Values estimated by a neural network for materials that may not exist (not simulated directly)

CuHgSe2 [I-42d], (213) surface | ML-r2SCAN+rVV10 | surface energy σ 0.49 J/m^2
Ca3CdV4F16(012) slab [#70] | ML-r2SCAN+U | surface energy σ 0.70 J/m^2
Ti3Nb2B6(113) slab [#38] | ML-r²SCAN | surface energy σ 3.24 J/m^2
Y3Mn4Zn3Fe2CN2(112) slab [#63] | ML-r²SCAN | surface energy σ 1.61 J/m^2
Sm2Lu3BSb4(10-10) slab [#166] | ML-r²SCAN | surface energy σ 0.85 J/m^2
BaSrInRh(11-23) slab [#160] | ML-r²SCAN | surface energy σ 0.43 J/m^2
Ba3WN4(010) slab [#31] | ML-r²SCAN | surface energy σ 0.48 J/m^2
LaHg8Cd7O16(100) slab [#12] | ML-r²SCAN | surface energy σ 0.42 J/m^2